Estimated by a model fitted to DFT

[ML-predicted r²SCAN+rVV10] Co(0001) on Mo-ended Mo2B(001) (CuAl2 structure) (remark: this method has passed no lab check, and failed one on pairs that react): ideal work of separation = 4.96 J/m²
[ML-predicted r²SCAN+rVV10] CsPbCl₃(100) [Pm-3m]/Th₂N₂Te(102) [I4/mmm] stack: ideal work of separation = 0.88 J/m²